Estimates, from a fitted model

Columns: ML-estimated Poisson's ratio; ML-estimated formation enthalpy per atom [eV/atom]; ML-estimated bulk modulus [GPa]; ML-estimated rigidity modulus [GPa]
Lu10Se19 is 0.28 -1.68 75 35.2
Ti6GaSiC4 (No. 194) is 0.19 -0.90 170 134
Sr6Bi6O17 is 0.30 -2.04 113 49.7
Mg3Ga1.4328In0.0597Bi0.4975Te0.01 is 0.26 -0.21 48.6 25.1
CoN2NiSr2 is 0.28 -0.62 91 44.6
La0.5Gd2.5NbO7 is 0.27 -3.58 132 72
SnNi5 is 0.33 -0.15 177 68
Ti2Li3C2N3 is 0.25 -0.94 97 64
ZrC0.235N0.705 is 0.23 -1.75 236 169
Hf3Al2PtN is 0.24 -1.15 197 107
P63/mmc F2 is 0.27 -0.22 3.87 3.49
P4C (No. 166) is 0.23 0.15 30.9 22.2
AlSe2In is 0.24 -0.80 31.7 19.1
TaC0.8676N0.0964 is 0.24 -0.76 339 207
InH3CN is 0.29 -0.07 15.4 8.6
Sm2PbGa2O7 is 0.30 -2.71 135 61
Ce3N2 is 0.27 -1.44 90 45.4
MnGe2 is 0.21 -0.07 93 60
ZrN0.4675P0.4675 is 0.25 -1.66 178 105
Ti0.35W0.65C is 0.24 -0.46 360 217
Fe2Ni3O12Si3 is 0.29 -2.21 170 83
Zr2Ti2P3O3 is 0.28 -2.32 140 74
PrCo3B2 is 0.26 -0.39 191 105
Fe0.376Sc0.564O is 0.32 -2.93 158 64
Ag3Co2F7 is 0.38 -1.72 77 20.2
RbNaMgCl4 is 0.28 -2.24 23.0 11.4
Y2Mn3Pt9P7 is 0.34 -0.82 169 57
H2O4TlZr4 is 0.29 -2.23 111 54
Zr3FeO7 is 0.32 -3.30 169 69
C0.374N0.561Zr is 0.21 -1.62 229 167
Cmcm La2HoTaO7 is 0.26 -3.70 138 78
CdP2F12 is 0.28 -2.70 19.0 10.9